ML-r²SCAN+U predicts that ZrMoF6 [Fm-3m] has a hole mass of 4.4 m_0.
ML-r²SCAN+rVV10 predicts that Sr15Mg6Cu10Sb15Te4F5 [Cmcm] has a B0 of 53 GPa.
ML-DFT-r2SCAN gives Sr4In7HfZr4AsS23 [P1] a modulus of rigidity of 21.5 GPa.
ML-PBE0 predicts that Pb2SF2 [P-3m1] has an εs of 78.
ML-RPBE predicts that the (001) surface plane of Ru2InSb5 [Pnma] has a *CO adsorption energy ΔE from RPBE of -1.23 eV.
ML-DFT-r2SCAN gives the (100) surface of Ti5Mo8Si3 [Pm-3m] a surface energy σ of 2.37 J/m^2.
ML-DFT-r2SCAN predicts that ordered Zr3Te0.5Se1.5P [C2/c] has a bare plasma frequency ωpl of 2.67 eV.
ML-DFT-r2SCAN gives glassy 49.7MgO-21.2Al2O3-29.1SiO2 (mol%) (remark: a learned potential made the glass) an energy of formation (E_form) of -2.99 eV/atom.
ML-r²SCAN with HSE06 band edges predicts that PdSn3/Si (100), with Ba segregated at the interface (remark: this method failed a lab check) has an electron injection barrier of 0.44 eV.
ML-DFT-r2SCAN predicts that amorphous SiO2/HfO2 with an oxide layer of 50% Ta and 50% Y (remark: a learned potential made the glass; this method failed a lab check; the HfO2 is largely crystalline) has a gate threshold voltage shift of -0.194 V.
ML-DFT-r2SCAN predicts that YMn4Se8 [R-3m] has a bare plasma frequency ωpl of 1.97 eV.
ML-r²SCAN+D3 gives glassy Sb30Se53Te17 (remark: a learned potential made the glass) an energy of formation (E_form) of -0.09 eV/atom.